Surrogate-model predictions

At the surrogate r2SCAN+rVV10 level, P-6m2 WC(10-11) on P63/mmc AuSn(0001) shows an interface separation energy of 2.96 J/m^2.

At the surrogate r2SCAN+rVV10 level, a VP(10-10)/ZnSe2(100) junction (remark: this method failed a lab check: work of separation) shows an interface separation energy of 1.45 J/m^2.

At the surrogate r2SCAN+rVV10 level, a Ti3AlC(110)/YZn(100) junction shows an interface separation energy of 3.43 J/m^2.

At the surrogate r2SCAN+rVV10 level, a monoclinic Ga2O3(100)/SrNiF6(11-20) junction shows an interface separation energy of 0.41 J/m^2.

According to surrogate r2SCAN+rVV10, a TiB2(0001)/Ti(0001) junction has an interface separation energy of 8.88 J/m^2.

At the surrogate r2SCAN+rVV10 level, a TiTe2(0001)/Ru7B3(0001) junction shows an interface separation energy of 2.3 J/m^2.

At the surrogate r2SCAN+rVV10 level, a ScSb(100)/TiAl3(112) junction shows an interface separation energy of 1.6 J/m^2.

At the surrogate r2SCAN+rVV10 level, Fm-3m Ag(111) on P-4m2 InGaAs2(112) [zincblende (110)] (remark: this method failed a lab check: work of separation) shows an interface separation energy of 1.14 J/m^2.